Rough figures, taken from calculations and perturbed at random.

Question: For InP3 on SiGe(110) (remark: this method failed its lab check), what is the Schottky barrier Φp in approximate r2SCAN with HSE06 band edges? Answer: about 0.40 eV.
Approximate PBE0 puts the (3+/+) defect level above the top of the valence band for N on O's site next to Si on Hf's site in HfSiO4 (I41/amd) at about 2.53 eV.
The conduction-band edge of In₀.₇₅Ga₀.₂₅As₀.₈₁₂₅P₀.₁₈₇₅ above that of InP that approximate HSE06 with spin–orbit coupling assigns to InP/In0.75Ga0.25As0.8125P0.1875 on InP(001) is -0.36 eV.
If approximate r2SCAN is used for diffusion of Hf-site Zr via Hf vacancies in monoclinic hafnium oxide (-4 charge state), the resulting upper bound on the migration barrier in the (1 0 0) plane is about 3.71 eV.
We consider Sn migration by the vacancy mechanism in Ni (Fm-3m, fcc, on Ni's site, paired with a vacancy of Ni), for which the approximate r2SCAN binding energy of the solute-vacancy pair (positive when bound) is about 0.37 eV.
With the approximate r2SCAN functional, the energy at the top of the highest solute-atom jump for diffusion of Ga-site Be via Ga vacancies in wurtzite gallium nitride (-4 charge state) (remark: The guest and the vacancy have formal charges of one sign, so they may repel, and be kept together only by the definition) works out to about 1.7 eV.
Going by approximate r2SCAN+rVV10 with HSE06 band edges, the conduction-band edge of HfS₂ above that of Bi₂Te₂S for HfS₂/Bi₂Te₂S bilayer should be 0.18 eV.
With exchange and correlation described by approximate r2SCAN+rVV10 with HSE06 band edges, the valence-band edge of SnF₄ above that of YPO₄ for the tetragonal SnF₄(001)/tetragonal YPO₄(110) interface is -1.8 eV.
The entry for Im-3m Mo(111) on P-3m1 CaCd2As2(0001) (remark: this method failed a lab check: a barrier's change between two metals on one substrate) records the approximate r2SCAN+rVV10 with HSE06 band edges Schottky barrier Φn as 0.58 eV.
The approximate HSE06 (+/0) defect level above the top of the valence band for a Ti–H defect pair (Ti_Hf–Hᵢ) in m-hafnium oxide is about 3.9 eV.
Applied to a Σ11(113) GB in Cu with interstitial C (site 2) and substitutional S (open site) in a 4× supercell, approximate r2SCAN (Ansatz, relaxing) gives the grain boundary segregation energy per defect as -0.39 eV.
The association energy (C_O³⁺ + Ta_Hf⁺ -> (C_O-Ta_Hf)⁴⁺, positive means attraction) for C on O's site next to Ta on Hf's site in monoclinic HfO2 (P21/c), according to approximate r2SCAN, is -0.25 eV.
Checked the approximate HSE06 with spin–orbit coupling conduction-band edge of GaAs₀.₇₅Sb₀.₂₅ above that of GaAs for GaAs/GaAs0.75Sb0.25 on GaAs(110) and got about 0.03 eV.
In the approximate HSE06 description of Al on Si's site next to C on Si's site in beta-Si3N4 (P63/m), the (2-/3-) defect level below the bottom of the conduction band is 1.0 eV.
For CuPd(110) deposited on LiYF₄(112) (remark: this method failed a lab check: a work of adhesion's change between two substrates), the approximate r2SCAN+rVV10 work of separation (WoS) is about 0.3 J/m^2.
Approximate r2SCAN | bismuth in titanium at 450 K | GB segregation energy at the energetically preferred site | about -0.93 eV
